These calculated values have been blurred a little, so none is exact

monoclinic HfO2, nearest-neighbor pair of a H_i interstitial and a vacancy on the Hf site by approximate HSE06 (remark: the host may rearrange around v_Hf(-2)) => binding energy of the -1 complex 1.8 eV
h-BN in P63/mmc, first-neighbour pair formed by B at a site normally held by N and C substituting for N by approximate HSE06 => neutral complex dissociation energy 0.52 eV
HfZrO4 in Pc, first-neighbour pair formed by substitutional Sr on the Hf site and Y occupying one Hf site, an ordered alloy by approximate HSE06 (remark: the host may rearrange around Sr_Hf(+1)) => charge-conserving binding energy for Sr_Hf(+1) + Y_Hf(-1) → Sr_Hf–Y_Hf(0) 0.27 eV
4H-SiC, O replacing a C atom beside N on the C site by approximate HSE06 => binding energy when E_F lies at the conduction band's bottom 0.39 eV
β-Si3N4, Hf on the Si sublattice adjacent to a single Si vacancy by approximate HSE06 (remark: Hf_Si–v_Si(-4) may not be converged; Hf_Si–v_Si can rearrange into a lower defect; some electrons of Hf_Si(-2) may be the host's own; v_Si(-4) may not be converged; v_Si can rearrange into a lower defect) => binding energy evaluated at the conduction band's bottom 0.71 eV